AlSbO4 [P3121] by ML-DFT (r2SCAN) -> ionic permittivity 2.6
FrWCl6 [C2/c] by ML-r2SCAN+U+rVV10 and HSE06 -> ionic permittivity 3.1
Zn2OF2 [P4_2/nmc, no. 137] by ML-DFT (r2SCAN) -> ionic permittivity 6
La2YTaO7 [Imma, no. 74] by ML-DFT (r2SCAN) -> ionic permittivity 31
O3NiF6 [P2_1/c, no. 14] by ML-r2SCAN and HSE06 -> ionic permittivity 2.4
ordered Mg0.5Zn0.5O [Cmcm, no. 63] by ML-r2SCAN and HSE06 -> ionic permittivity 7
Ho2CeO5 [Pnma, no. 62] by ML-r2SCAN and HSE06 -> ionic permittivity 18
Ba3Sr4As2PdO14 [R3, no. 146] by ML-DFT (r2SCAN) -> ionic permittivity 16
BaRhCuFeO5 [P4mm, no. 99] by ML-r2SCAN+U and HSE06 -> ionic permittivity 10
SrLi8CrCd2O10 [P1, no. 1] by ML-r2SCAN+U and HSE06 -> ionic permittivity 8
CsSc2TlTe4 [P2_1/c, no. 14] by ML-r2SCAN and r2SCAN+rVV10 -> ionic permittivity 12
Dy3MgCrS7 [P63] by ML-r2SCAN and HSE06 -> ionic permittivity 9